None of the values below was calculated or measured; each is a machine-learned estimate of what the named method would yield. Some random noise has been added.

In surrogate r²SCAN, the relaxed interfacial work of separation associated with the Cr(110)/WB(112) (α-MoB structure) stack with 9.1 Ti atoms per square nanometre between the layers (remark: not checked against measurements) is 3.83 J m-2.
For Ru at an interstitial site attached to a vacancy decorated with three C on adjacent substitutional sites in Si-I, the surrogate HSE06 attachment energy (one extra neutral interstitial joining a neutral cluster, positive if bound) is 2.7 eV.
The surrogate HSE06 functional places the binding energy (positive if they attract) (between neutral defects) for a vacancy of Mg next to Bi on Mg's site in MgO (Fm-3m) at 4.9 eV.
Using surrogate r2SCAN+rVV10, we find that the relaxed work of separation for the Ir(111)/La2O3(0001) (A-type sesquioxide structure) junction incorporating 1.1e15 atoms/cm² of F (remark: this method failed a lab check: a work of adhesion's change between two substrates) is 0.9 J m-2.
Within surrogate r²SCAN, the segregation energy (final minus initial energy as the dopant leaves the semiconductor interior for the best interface site) for a single Te atom replacing Si at the Dy0.9Si0.1O1.55/SiGe(100) interface (remark: an idealized interface; a learned potential made the glass) comes to -0.4 eV.
According to surrogate HSE06, the pair binding energy (neutral charge states, negative if unbound) for the first-neighbour pair formed by an empty Se lattice site and a single Mo vacancy in 1L-MoSe2 equals 2.94 eV.
Applied to a Ca_Ge-Cu_Ge pair in diamond-cubic Ge, surrogate HSE06 gives the E_bind (> 0 is attractive) for neutral pair from neutral constituents as 1.7 eV.
In surrogate r²SCAN, the dopant segregation energy (best interface site relative to the semiconductor interior, negative if the interface is preferred) associated with a single P atom replacing Ge at the interface between NiGa and Ge(100) (remark: an idealized interface) is about -1.56 eV.
The surrogate HSE06 functional places the interstitial detachment energy (cost of moving the added interstitial far from the cluster, all species neutral) for the O interstitial added to the Te3V cluster in diamond-cubic Ge (Fd-3m) at about 0.8 eV.
The entry for the Ag(111)/Ni2B(112) (CuAl2 structure) stack with B at an areal density of 4.2 nm^-2 between the layers (remark: this method has passed no lab check, and failed one on pairs that react) records the surrogate r2SCAN+rVV10 relaxed work of separation (cost per unit area of detaching the film, with the impurity on the more favourable face) as 2.9 J m-2.
The predicted binding energy (positive if they attract) (between neutral defects) for silicon-site tantalum complexed with nitrogen at an interstitial site (Ta_{Si}–N_{i}) in zincblende Si0.5Ge0.5 (F-43m, ordered mixed crystal), using surrogate HSE06, is 3.0 eV.
For reference, the surrogate HSE06 pair binding energy (positive = bound) for neutral pair from neutral constituents for a Pd substitutional on Si adjacent to a Sb substitutional on Hf in zircon-type hafnium silicate is about 5.53 eV.
Turning to interstitial Na at the interface that Si(111) forms with Sc5Si3 (Mn5Si3 type) (remark: an idealized interface), the surrogate r²SCAN segregation energy (dopant energy at the best interface site minus that inside the semiconductor) amounts to about -0.80 eV.
